# A fitted model's guesses for known or invented materials (not calculations)

With ML-r2SCAN with hybrid band edges, we obtain for amorphous Tb0.6Si0.4O1.7 on GaN (remark: a learned potential made the glass; this method failed a lab check; 4f levels left out) a conduction band lineup (Tb0.6Si0.4O1.7 measured from GaN) of 2.51 eV.

Calculations on a Nd0.8Ti0.2O1.6 gate dielectric on GaN with ML-r2SCAN with hybrid band edges (remark: a learned potential made the glass; this method failed a lab check; 4f levels left out) yield a conduction band lineup (Nd0.8Ti0.2O1.6 measured from GaN) of 1.57 eV.